{"compound": "NaP5", "space_group": "Pna21", "method": "ML-DFT-r2SCAN", "remark": "without LO-TO splitting", "top optical phonon [cm-1]": 483}
{"compound": "GaCuTeSe", "space_group": "I212121", "method": "ML-r2SCAN+rVV10", "hole mass [m_e]": 0.51}
{"compound": "lutetium aluminum garnet", "space_group": "Ia-3d", "method": "ML-DFT-r2SCAN", "hole mass [m_e]": 4.5}
{"compound": "ScGeSe3", "space_group": "R-3", "system": "(0001) slab", "method": "ML-r2SCAN+rVV10", "ionization energy [eV]": 6.41}
{"compound": "ZrGeTeO6", "space_group": "P1", "method": "ML-DFT-HSE06", "electronic permittivity": 4.09}
{"compound": "Ge2SeS3", "space_group": "P21", "system": "P at the Ge position (P_Ge)", "method": "an ML model of the study of a defect (r2SCAN, against HSE06's band edges)", "remark": "further charges may be stable", "defect's formation energy in mid-gap, under the growth that favours it [eV]": 0.67}
{"compound": "NaBi4Te7", "space_group": "P-3m1", "system": "neutral Bi vacancy, Bi-rich", "method": "ML-DFT-r2SCAN", "defect formation energy [eV]": 1.52}
{"compound": "HgMgSe (50% Hg)/ZnCdSe (25% Zn) interface on InP(110)", "method": "ML-HSE06+SOC", "remark": "this method failed a lab check", "electron barrier from the first layer into the second [eV]": 0.20}
{"compound": "InAlAs (50% In)/In0.5625Al0.0625Ga0.375As interface on InP(001)", "method": "ML-HSE06+SOC", "remark": "this method failed a lab check", "electron barrier from the first layer into the second [eV]": -0.50}
{"compound": "Ho2ScTiB8", "space_group": "Pm", "method": "ML-DFT-r2SCAN", "plasma frequency [eV]": 3.96}
{"compound": "Ru2Ca3LaO9", "space_group": "Cmcm", "system": "(021) slab", "method": "ML-DFT-r2SCAN", "surface energy [J/m2]": 1.17}
{"compound": "amorphous As66Y21Sc13 oxynitride with 30% N", "method": "ML-DFT-r2SCAN", "remark": "a learned potential made the glass", "formation energy [eV/atom]": -1.98}
{"compound": "film of RbDyO2(10-14) on PbZrO3(001)", "method": "ML-r2SCAN+rVV10 with HSE06 band edges", "remark": "4f levels left out", "valence offset (film less substrate) [eV]": -0.68}
{"compound": "Y2MgS3", "space_group": "P-3m1", "system": "(10-11) surface", "method": "ML-DFT-r2SCAN", "work function [eV]": 2.77}
{"compound": "GaTbF4", "space_group": "P3m1", "system": "(11-20) slab", "method": "ML-DFT-r2SCAN", "surface energy [J/m2]": 0.34}
{"compound": "amorphous P0.6Mg0.4O1.9 on GaN", "method": "ML-r2SCAN with hybrid band edges", "remark": "a learned potential made the glass; this method failed a lab check", "electron barrier [eV]": 4.14}
{"compound": "glassy Hf0.58Ta0.42O2.21", "method": "ML-DFT-r2SCAN", "remark": "a learned potential made the glass", "static dielectric constant": 18.8}
{"compound": "K2LiGeBr5", "space_group": "Cmc21", "method": "ML-r2SCAN+rVV10", "hole mass [m_e]": 1.45}
{"compound": "SnSi5", "space_group": "P-1", "system": "(100) slab, from the bulk band edges", "method": "ML-DFT-r2SCAN", "ionization energy [eV]": 4.87}
{"compound": "Cu3IrSr", "space_group": "Cmcm", "method": "ML-DFT-r2SCAN", "plasma frequency [eV]": 3.48}
{"compound": "Ti5Al4LaN10", "space_group": "P3m1", "system": "(01-12) slab", "method": "ML-DFT-r2SCAN", "surface energy [J/m2]": 1.64}
{"compound": "bilayer NpAgP2Se6", "method": "ML-r2SCAN+rVV10", "remark": "this method failed a lab check", "work of separation [J/m²]": 0.264}
{"compound": "Mg3Sn/SiO2 gate stack", "method": "ML-DFT-r2SCAN", "remark": "a learned potential made the glass; this method failed a lab check", "effective work function [eV]": 3.45}
{"compound": "Pb3Ba2O8", "space_group": "C2/m", "method": "ML-DFT-r2SCAN", "mean electron mass [m_e]": 0.40}
{"compound": "glassy Ta0.5Al0.37Zr0.13O2.065", "method": "ML-r2SCAN with HSE06's shift", "remark": "a learned potential made the glass; this method failed a lab check", "estimated Tauc gap [eV]": 4.87}
{"compound": "BGaF8", "space_group": "C2/m", "method": "ML-DFT-r2SCAN", "electronic permittivity by r2SCAN": 1.87}
{"compound": "body-centered cubic niobium metal", "system": "Sb at infinite dilution", "method": "ML-DFT-r2SCAN", "heat of solution from its element [eV]": -1.06}
{"compound": "Sn3Pd4Ba2Sb", "space_group": "P-4m2", "method": "ML-DFT-r2SCAN", "plasma frequency [eV]": 4.06}
{"compound": "SnInMg6", "space_group": "P-1", "system": "(11-1) slab", "method": "ML-DFT-r2SCAN", "adsorption energy of CO by r2SCAN [eV]": -0.70}
{"compound": "Zr3ScC2", "space_group": "R-3m", "method": "ML-DFT-HSE06", "estimated band gap [eV]": 0.00}
{"compound": "glassy AlSiBaOxNy (Al:Si:Ba = 62:30:8, O:N = 50:50)", "method": "ML-DFT-r2SCAN", "remark": "a learned potential made the glass", "static dielectric constant": 9.5}
{"compound": "Fm-3m YP(100) on Pnma YAlO3(001)", "method": "ML-r2SCAN+rVV10", "remark": "this method failed a lab check", "work of separation [J/m²]": 1.17}